These calculated values have been blurred a little, so none is exact

When a Li interstitial paired with C replacing O (Liᵢ–C_{O}) in monoclinic hafnium dioxide is calculated with approximate HSE, the E_bind (isolated defects minus complex) for (C_{O}–Liᵢ)• formed from C_{O}× + Liᵢ• is 0.45 eV.
We ran approximate HSE on P on Ge's site next to Y on Ge's site in alpha-quartz GeO2 (space group P3121) (remark: Y_Ge can rearrange into a lower defect) and found that its E_bind (isolated defects minus complex) for (P_{Ge}–Y_{Ge})× formed from P_{Ge}• + Y_{Ge}′ is 1.06 eV.
When Ti replacing Ga paired with C replacing O (TiGa–CO) in monoclinic gallia is calculated with approximate HSE (remark: C_O–Ti_Ga(+6) has rearranged away from the named sites; C_O–Ti_Ga(+6) may not be converged; the host may rearrange around C_O–Ti_Ga(+6); C_O(+5) may not be converged), the E_bind (isolated defects minus complex) for Fermi level at the host's own trapped hole's level is -0.84 eV.
We ran approximate HSE on a vacancy on the Ga sublattice paired with Cd replacing Ga (VGa–CdGa) in wurtzite gallium(III) nitride (space group P6₃mc, hexagonal) (remark: Cd_Ga–v_Ga(0) can rearrange into a lower defect; the host may rearrange around Cd_Ga–v_Ga(0); Cd_Ga–v_Ga can rearrange into a lower defect) and found that its E_bind (isolated defects minus complex) for (Cd_{Ga}–V_{Ga})× formed from Cd_{Ga}′ + V_{Ga}• is 1.17 eV.
We ran approximate HSE on a vacancy on the Mg sublattice paired with Ga replacing Mg (VMg–GaMg) in B1 magnesia and found that its E_bind (isolated defects minus complex) for (Ga_{Mg}–V_{Mg})′′′ formed from Ga_{Mg}′ + V_{Mg}′′ is -0.52 eV.
When Si replacing Al paired with C replacing N (SiAl–CN) in 2H-aluminium nitride is calculated with approximate HSE, the E_bind (isolated defects minus complex) for neutral defects is 5.22 eV.
When a F interstitial paired with a C interstitial (Fᵢ–Cᵢ) in diamond cubic elemental silicon is calculated with approximate HSE, the E_bind (isolated defects minus complex) for (Cᵢ–Fᵢ)′ formed from Cᵢ× + Fᵢ′ is 1.7 eV.
When Cl on S's site next to O on S's site in 2H-WS2 (space group P63/mmc) is calculated with approximate HSE, the E_bind (isolated defects minus complex) for Fermi energy at the valence band edge is -0.05 eV.
We ran approximate HSE on Cl replacing S paired with Cl replacing S (ClS–ClS) in zinc-blende ZnS (space group F-43m, cubic) and found that its E_bind (isolated defects minus complex) for (Cl_{S}–Cl_{S})•• formed from Cl_{S}• + Cl_{S}• is -0.74 eV.
When a Cu interstitial paired with La replacing Al (Cuᵢ–La_{Al}) in alpha-aluminium oxide is calculated with approximate HSE (remark: La_Al–Cu_i(+2) is lower with its parts further apart), the E_bind (isolated defects minus complex) for (La_{Al}–Cuᵢ)•• formed from La_{Al}× + Cuᵢ•• is 0.54 eV.
We ran approximate HSE on a H interstitial paired with F replacing O (Hᵢ–F_{O}) in tetragonal strontium titanium oxide (space group I4/mcm, tetragonal) (remark: sensitive to the host's soft mode; the perfect host can distort, which the reference lacks) and found that its E_bind (isolated defects minus complex) for (F_{O}–Hᵢ)•• formed from F_{O}• + Hᵢ• is -0.09 eV.
We ran approximate HSE on a vacancy on the O sublattice paired with Y replacing La (VO–YLa) in hexagonal lanthanum(III) oxide (space group P-3m1, trigonal) and found that its E_bind (isolated defects minus complex) for neutral defects is 0.37 eV.
We ran approximate HSE on a H interstitial paired with Sn replacing In (Hᵢ–Sn_{In}) in bixbyite indium sesquioxide (space group Ia-3, cubic) and found that its E_bind (isolated defects minus complex) for (Sn_{In}–Hᵢ)•• formed from Sn_{In}• + Hᵢ• is -0.24 eV.
We ran approximate HSE on a Si antisite on the C site paired with Ga replacing Si (SiC–GaSi) in 4H-carborundum (remark: Ga_Si–Si_C can rearrange into a lower defect) and found that its E_bind (isolated defects minus complex) for Fermi energy at mid-gap is -0.07 eV.
When F on O's site next to Ge on Si's site in alpha-quartz SiO2 (space group P3221) is calculated with approximate HSE, the E_bind (isolated defects minus complex) for (F_{O}–Ge_{Si})• formed from F_{O}• + Ge_{Si}× is 0.02 eV.
We ran approximate HSE on a vacancy of O next to a vacancy of Zr in monoclinic ZrO2 (space group P21/c) (remark: the host may rearrange around v_O–v_Zr(+1); the host may rearrange around v_Zr(-1); v_Zr can rearrange into a lower defect) and found that its E_bind (isolated defects minus complex) for (V_{O}–V_{Zr})• formed from V_{O}•• + V_{Zr}′ is 1.94 eV.
When a H interstitial paired with Si replacing B (Hᵢ–Si_{B}) in cubic boron monoarsenide (space group F-43m, cubic) is calculated with approximate HSE, the E_bind (isolated defects minus complex) for neutral defects is 1.83 eV.
We ran approximate HSE on a H interstitial paired with C replacing N (Hᵢ–C_{N}) in zinc-blende boron nitride and found that its E_bind (isolated defects minus complex) for neutral defects is 5.62 eV.
When a H interstitial paired with a vacancy on the Zn sublattice (Hᵢ–V_{Zn}) in wurtzite zinc(II) oxide is calculated with approximate HSE, the E_bind (isolated defects minus complex) for Fermi energy at the valence band edge is 1.16 eV.
When Ga replacing Sn paired with F replacing O (GaSn–FO) in cassiterite (stannic oxide) is calculated with approximate HSE, the E_bind (isolated defects minus complex) for (F_{O}–Ga_{Sn})× formed from F_{O}• + Ga_{Sn}′ is 1.29 eV.
When Nb replacing W paired with N replacing Se (NbW–NSe) in 2H-tungsten(IV) selenide is calculated with approximate HSE, the E_bind (isolated defects minus complex) for (N_{Se}–Nb_{W})′ formed from N_{Se}× + Nb_{W}′ is 0.22 eV.
We ran approximate HSE on C replacing S paired with C replacing S (CS–CS) in 2H-molybdenum(IV) sulfide and found that its E_bind (isolated defects minus complex) for (C_{S}–C_{S})′ formed from C_{S}′ + C_{S}× is 1.06 eV.